ML estimates for possibly hypothetical materials:

At the ML-r2SCAN+rVV10 with HSE06 band edges level, cubic Mg3NF3(100) on tetragonal RbAlF4(001) shows a valence band offset (Mg3NF3 relative to RbAlF4) of 2.23 eV. At the ML-r2SCAN+rVV10 with HSE06 band edges level, trigonal HfS2(0001) on hexagonal GaN(11-20) shows a valence band offset (HfS2 relative to GaN) of -0.52 eV. At the ML-r2SCAN+rVV10 with HSE06 band edges level, P-31m CdAs2O6(10-11) on Pm-3m Rb3AuO(110), fit 4 shows a valence band offset (CdAs2O6 relative to Rb3AuO) of -3.80 eV. According to ML-r2SCAN+rVV10 with HSE06 band edges, cubic SrS(100) on tetragonal CuGaSe2(103) has a valence band offset (SrS relative to CuGaSe2) of -1.05 eV. At the ML-r2SCAN+rVV10 with HSE06 band edges level, Fm-3m PbSe(110) on P21/c Mg3P2O8(011) shows a valence band offset (PbSe relative to Mg3P2O8) of 3.92 eV. At the ML-r2SCAN+rVV10 with HSE06 band edges level, cubic MgAl2O4(100) on cubic SiGe(110) shows a valence band offset (MgAl2O4 relative to SiGe) of -4.69 eV. At the ML-r2SCAN+rVV10 with HSE06 band edges level, tetragonal BaWO4(001) on chalcopyrite-type CuPN2(101) shows a valence band offset (BaWO4 relative to CuPN2) of -2.43 eV. At the ML-r2SCAN+rVV10 with HSE06 band edges level, antifluorite K2S(111) on orthorhombic SrHfO3(001) shows a valence band offset (K2S relative to SrHfO3) of 1.72 eV. At the ML-r2SCAN+rVV10 with HSE06 band edges level, I-42d CdSnAs2(110) on Fm-3m NaBr(100) shows a valence band offset (CdSnAs2 relative to NaBr) of 2.33 eV. At the ML-r2SCAN+rVV10 with HSE06 band edges level, tetragonal MgF2(100) on cubic GaP(100) shows a valence band offset (MgF2 relative to GaP) of -6.35 eV. According to ML-r2SCAN+rVV10 with HSE06 band edges, orthorhombic Ag2BaSnS4(010) on triclinic HfZrO4(110) [baddeleyite (110)] has a valence band offset (Ag2BaSnS4 relative to HfZrO4) of 2.72 eV. According to ML-r2SCAN+rVV10 with HSE06 band edges, cubic ZnS(100) on cubic BaSnO3(100) has a valence band offset (ZnS relative to BaSnO3) of 0.78 eV. At the ML-r2SCAN+rVV10 with HSE06 band edges level, fluorite CaF2(110) on cubic ZnGa2O4(100) shows a valence band offset (CaF2 relative to ZnGa2O4) of -1.68 eV. According to ML-r2SCAN+rVV10 with HSE06 band edges, P-3m1 SrZn2As2(10-11) on P212121 BaSiO3(001) has a valence band offset (SrZn2As2 relative to BaSiO3) of 4.21 eV. At the ML-r2SCAN+rVV10 with HSE06 band edges level, P63/mmc GaS(0001) on R-3m GaGeTe(0001), fit 2 shows a valence band offset (GaS relative to GaGeTe) of -1.41 eV. At the ML-r2SCAN+rVV10 with HSE06 band edges level, orthorhombic perovskite NaMgF3(001) on cubic Ho2O3(110) (remark: 4f levels left out) shows a valence band offset (NaMgF3 relative to Ho2O3) of -3.53 eV.